{"formula": "glassy La₆₁Ge₂₀Sb₁₉", "xc": "ML-r2SCAN+rVV10", "remark": "a learned potential made the glass", "elastic modulus [GPa]": 44.5}
{"formula": "AlGaZnO₄", "sg": "Imma, no. 74", "case": "(211) slab, from the bulk band edges", "xc": "ML-HSE06", "VBM depth below vacuum [eV]": 7.85}
{"formula": "ML MoS₂ in contact with NbS₂", "xc": "ML-r2SCAN+rVV10", "unrelaxed work of separation W_sep [J m-2]": 0.32}
{"formula": "SrB₂S₄", "sg": "Cc, no. 9", "xc": "ML-r2SCAN", "static dielectric constant ε0": 9.4}